These calculated values have been blurred a little, so none is exact

Compound, Space group, System, Functional, Remark, Result
o-hafnium(IV) oxide, Pca21, nearest-neighbor Al_{Hf}–Ta_{Hf} pair, approximate DFT-HSE06, -, "complex binding energy (neutral pair from neutral constituents, energy cost of separating the pair) 3.56 eV"
bixbyite In2O3, Ia-3, Al on In's site next to N on O's site, approximate DFT-HSE06, -, "complex binding energy (Al_{In}^{0} + N_{O}^{0} -> (Al_{In}-N_{O})^{0}, energy cost of separating the pair) 0.14 eV"
diamond cubic Si, Fd-3m, Au on Si's site next to Te on Si's site, approximate DFT-HSE06, -, "complex binding energy (Au_{Si}^{1-} + Te_{Si}^{1+} -> (Au_{Si}-Te_{Si})^{0}, energy cost of separating the pair) 1.76 eV"
α-quartz silicon(IV) oxide, P3221, nearest-neighbor C_{O}–Zr_{Si} pair, approximate DFT-HSE06, C_O–Zr_Si(+3) has rearranged away from the named sites; C_O–Zr_Si(+3) may not be converged, "complex binding energy (C_{O}^{2+} + Zr_{Si}^{0} + h⁺ -> (C_{O}-Zr_{Si})^{3+}, energy cost of separating the pair) 2.63 eV"
wurtzite gallium mononitride, -, nearest-neighbor Ge_{Ga}–F_{i} pair, approximate DFT-HSE06, F_i can rearrange into a lower defect, "complex binding energy (Ge_{Ga}^{1+} + F_{i}^{1-} -> (Ge_{Ga}-F_{i})^{0}, energy cost of separating the pair) 0.4 eV"
zinc-blende gallium monoarsenide, F-43m, nearest-neighbor Sn_{Ga}–Te_{As} pair, approximate DFT-HSE06, -, "complex binding energy (neutral pair from neutral constituents, energy cost of separating the pair) -0.32 eV"
hafnium zirconate, Pc, "nearest-neighbor Mg_{Hf}–V_{O} pair, an ordered alloy", approximate DFT-HSE06, the host may rearrange around Mg_Hf(0), "complex binding energy (neutral pair from neutral constituents, energy cost of separating the pair) 6.71 eV"
4H-carborundum, -, nearest-neighbor Si_{C}–V_{C} pair, approximate DFT-HSE06, Si_C–v_C(-2) can rearrange into a lower defect; Si_C–v_C can rearrange into a lower defect, "complex binding energy (Si_{C}^{0} + V_{C}^{2-} -> (Si_{C}-V_{C})^{2-}, energy cost of separating the pair) 1.13 eV"
rutile TiO2, P42/mnm, Ga on Ti's site next to Ga on Ti's site, approximate DFT-HSE06, sensitive to the host's soft mode; Ga_Ti–Ga_Ti can rearrange into a lower defect, "complex binding energy (Ga_{Ti}^{1-} + Ga_{Ti}^{1-} -> (Ga_{Ti}-Ga_{Ti})^{2-}, energy cost of separating the pair) -0.01 eV"
magnesium monoxide, Fm-3m, nearest-neighbor V_{Mg}–V_{O} pair, approximate DFT-HSE06, -, "complex binding energy (Fermi energy at the valence band edge, energy cost of separating the pair) 1.17 eV"
beta-trisilicon tetranitride, P63/m, nearest-neighbor B_{Si}–C_{N} pair, approximate DFT-HSE06, -, "complex binding energy (B_{Si}^{1-} + C_{N}^{0} -> (B_{Si}-C_{N})^{1-}, energy cost of separating the pair) 0.72 eV"
beta-gallium sesquioxide, C2/m, nearest-neighbor N_{O}–Ga_{i} pair, approximate DFT-HSE06, -, "complex binding energy (N_{O}^{1-} + Ga_{i}^{1+} -> (N_{O}-Ga_{i})^{0}, energy cost of separating the pair) 1.1 eV"
wurtzite aluminium nitride, -, nearest-neighbor Ca_{Al}–Ga_{Al} pair, approximate DFT-HSE06, -, "complex binding energy (Ca_{Al}^{0} + Ga_{Al}^{0} -> (Ca_{Al}-Ga_{Al})^{0}, energy cost of separating the pair) -0.13 eV"
sapphire (aluminum(III) oxide), -, nearest-neighbor Hf_{Al}–Zn_{Al} pair, approximate DFT-HSE06, -, "complex binding energy (Hf_{Al}^{0} + Zn_{Al}^{1-} -> (Hf_{Al}-Zn_{Al})^{1-}, energy cost of separating the pair) 0.25 eV"
C, Fd-3m, Sn on C's site next to interstitial C, approximate DFT-HSE06, Sn_C–C_i(-2) may not be converged, "complex binding energy (Sn_{C}^{0} + C_{i}^{2-} -> (Sn_{C}-C_{i})^{2-}, energy cost of separating the pair) 2.85 eV"
InGaZnO4, P2/m, "Zn on Ga's site next to Zn on Ga's site, an ordered alloy", approximate DFT-HSE06, -, "complex binding energy (Zn_{Ga}^{1-} + Zn_{Ga}^{1-} -> (Zn_{Ga}-Zn_{Ga})^{2-}, energy cost of separating the pair) -1 eV"